These calculated values have been blurred a little, so none is exact

| formula | symmetry | case | method | remark | result |
|---|---|---|---|---|---|
| InGaZnO4 | P2/m | aluminum at a zinc site paired with a hydrogen interstitial, an ordered alloy | approximate HSE06 | at or just beyond a band edge in HSE06 | position of the +2/0 level above the VBM 3.4 eV |
| β-Ga2O3 | - | Al_Ga-Li_Ga pair | approximate HSE06 | - | ε(0/-1) − E_V 1.14 eV |
| wurtzite GaN | P63mc | C-on-Ga substitution next to the P_N substitutional defect | approximate HSE06 | C_Ga–P_N(+1) can rearrange into a lower defect; C_Ga–P_N can rearrange into a lower defect; at or just beyond a band edge in HSE06 | +1/0 level, VBM-referenced 3.01 eV |
| HfZrO4 | Pc | Sc on Hf's site next to Sr on Hf's site, an ordered alloy | approximate HSE06 | - | energy of the 0/-1 transition above the valence band top 0.46 eV |
| α-quartz SiO2 | P3221 | C on Si's site next to interstitial K | approximate HSE06 | the host may rearrange around C_Si–K_i(-1) | location of ε(0/-1) above the valence band edge 5.67 eV |
| bixbyite Y2O3 | - | Si_Y-V_O complex | approximate HSE06 | - | location of ε(+3/+2) above the valence band edge 3.1 eV |
| C | Fd-3m | Be on C's site next to Sn on C's site | approximate HSE06 | - | thermodynamic +1/0 level above the valence band 0.24 eV |
| bixbyite In2O3 | Ia-3 | Zr occupying one In site next to substitutional Mo on the In site | approximate HSE06 | - | location of ε(+4/+3) above the valence band edge 1.44 eV |
| α-Al2O3 | - | complex of C at an O site and a Cu atom at an interstitial site | approximate HSE06 | the host may rearrange around C_O–Cu_i(+3); a level of C_O–Cu_i may be missing | transition level above valence band (+3/+1) 2.23 eV |
| wurtzite AlN | - | vacant N site and the B_Al substitutional defect on neighbouring sites | approximate HSE06 | B_Al–v_N(-3) can rearrange into a lower defect; B_Al–v_N can rearrange into a lower defect | -1/-3 ionization level above the VBM 5.67 eV |
| polar orthorhombic HfO2 | - | one O atom in an interstitial position with H at an interstitial site as its nearest neighbour | approximate HSE06 | - | (+2/+1) level measured from the valence band maximum 0.64 eV |
| bulk 2H-MoS2 | - | nearest-neighbor pair of Se substituting for S and substitutional F on the S sublattice | approximate HSE06 | F_S–Se_S(0) has its parts in two layers; F_S–Se_S(-1) has its parts in two layers | location of ε(0/-1) above the valence band edge 1.32 eV |